(0 0 1) GeTaF7 surface (space group P21/m, monoclinic) | ML-r²SCAN+rVV10 | E_vac − E_VBM 8.85 eV